Estimates, from a fitted model

For each compound: ML-estimated formation enthalpy [eV/atom]; ML-estimated melting temperature T_m [K]
cobalt hydride CoH₃ 0.09, 726
Sc5Zn3 -0.37, 1354
In₃Li₂O₈Ta -2.31, 1819
Fe2AlC -0.17, 1675
Mg-Ni compound MgNi -0.15, 1271
Ba24Ge136 -0.26, 896
strontium cobalt oxide SrCoO₂ -2.17, 1821
Li-Zr compound Li₅Zr (C2/m) 0.03, 564
Hf-In compound Hf₂In -0.29, 2069
terbium selenide Tb₂Se₃ -2.11, 1941
strontium ruthenium fluoride SrRuF₆ -2.81, 927
ZnH8SeO8 -1.08, 490
gadolinium cobalt nickel oxide GdCo₀.₈₅Ni₀.₁₅O₂.₉₆₈ -2.58, 1905
sodium zirconium sulfide Na₂ZrS₃ -1.70, 1401
Sc-Co compound ScCo₅ -0.20, 1630
cobalt iridium oxide Co₀.₃₆Ir₀.₆₄O₂ -0.96, 1581